Values estimated by a neural network (not simulated directly).

Crystal	Functional	Remark	ρ [g cm⁻³]
amorphous Mo75Si25 oxide	ML-r2SCAN+rVV10	a learned potential made the glass	4.0
amorphous Co31Ni31B19Ta19	ML-r2SCAN	a learned potential made the glass	11.0
amorphous B76Ge24 oxide	ML-r2SCAN+rVV10	a learned potential made the glass	2.4
amorphous Mg20Ag16Se43S21	ML-r2SCAN+rVV10	a learned potential made the glass	4.6